Approximate values from a learned model:

We ran ML-r2SCAN shifted to the HSE06 gap on CaCuMgVSe$_{4}$ (space group Cmc2$_{1}$, no. 36) and found that its ideal solar cell efficiency η (thickness L = 0.5 μm, direct absorption) is 27.7 %.

We ran ML-r2SCAN+rVV10 on LaRhTe$_{2}$ (space group Immm, no. 71) and found that its interband ε$_{2}$ at 0.75 eV is 6.9.

When Zr2Al (space group C2/m) is calculated with ML-r²SCAN, the reflectance at 650 nm is 55.5 %.

We ran ML-r²SCAN on Sr$_{8}$Nb$_{6}$Te$_{3}$P$_{2}$ (space group P4/nmm, no. 129) and found that its elastic constant C$_{33}$ is 63 GPa.